Neural-network predictions for possibly hypothetical materials (not first-principles results):

We ran ML-r2SCAN+rVV10 on triclinic hafnium copper tin oxide (Hf2CuSn2O8) (space group P-1, #2) and found that its bulk modulus B is 101 GPa.

When a Ta interstitial (Ta_i) in monoclinic lutetium tantalum oxide (LuTaO4) (space group C2/c, #15) is calculated with ML-DD-RSH-CAM (remark: further charges may be stable), the charge-state transition level (0/−1) referenced to the VBM is 5.5 eV.

When non-crystalline Ge18Sb21Se61 (at.%) is calculated with ML-r2SCAN+rVV10 (remark: a learned potential made the glass), the formation energy relative to the pure elements is -0.2 eV atom⁻¹.

When Li2Mn3Ag4Sn3O12 (space group P-1) is calculated with ML-r2SCAN+U (remark: without LO-TO splitting), the highest optical phonon frequency at Γ is 640 cm^-1.

When the (001) surface of ScTiP (space group P4/nmm) is calculated with ML-r2SCAN+rVV10, the work function is 2.6 eV.

When orthorhombic Sc2Ga3 intermetallic (space group Cmcm, #63) is calculated with ML-r²SCAN, the bulk modulus B is 85 GPa.

When hexagonal CaZn2 intermetallic (space group P6_3/mmc, #194) is calculated with ML-r²SCAN, the room-temperature resistivity is 24 uOhm cm.

When monoclinic platinum copper arsenide (Pt8CuAs2) (space group Cm, #8) is calculated with ML-r²SCAN, the formation enthalpy is -0.1 eV atom⁻¹.

We ran ML-r2SCAN+U on InCrMo2O8 (space group P-3m1) and found that its m_h* is 5 mₑ.

When a dilute S solute in hexagonal Ti (space group P6/mmm, #191) is calculated with ML-r²SCAN, the solution energy relative to the elemental solute is -1.5 eV.

When non-crystalline Ga14Si23As15Te37Se11 (at.%) is calculated with ML-r2SCAN+D3 (remark: a learned potential made the glass), the estimated E_gap (excl. tail states) is 1.4 eV.

We ran ML-r²SCAN on orthorhombic gallium bismuth oxide (Ga2BiO6) (space group Immm, #71) and found that its bulk modulus B is 174 GPa.

We ran an ML model of a dielectric-dependent hybrid + spin-orbit coupling on the β-Ga2O3/β-AlxIn1−xGaO3 (x = 0.5) heterojunction, strained to β-Al0.25In0.25Ga1.5O3 (001) (remark: this method failed a lab check) and found that its conduction band step from β-Ga2O3 to β-Al0.5In0.5GaO3 is 0.0 eV.

We ran ML-r²SCAN on amorphous Si78Ta22 oxynitride with 17% N (remark: a learned potential made the glass) and found that its static relative permittivity is 6.5.

When Pt2Te3 deposited on AlGaAs2(110) is calculated with ML-r²SCAN, the energy per unit interface area is 0.6 J/m².

We ran ML-r²SCAN on monoclinic Cs3Pb2(CO3)3I (space group C2/m, #12) (remark: without LO-TO splitting) and found that its highest optical phonon frequency at Γ is 1531 cm^-1.